Surrogate-model predictions

compound  method  ideal work of separation [J m-2]
t-HfO2 (101) covered by 6H SiC (0001)A  ML-r²SCAN+rVV10  2.34